Surrogate-model predictions

monoclinic HfO2 [P21/c], B_Hf-La_Hf complex
functional: ML-estimated HSE06
binding energy evaluated at the host's own trapped hole's level: 1.36 eV